1. Os(0001)–CeO2(110) (fluorite structure) interface: ML-r²SCAN+rVV10 (remark: this method failed a lab check) work of separation 1.7 J/m²
2. Nb(110)–Al-ended AlB2(0001) (aluminium diboride structure) interface: ML-r²SCAN+rVV10 (remark: this method failed a lab check) work of separation 4.4 J/m²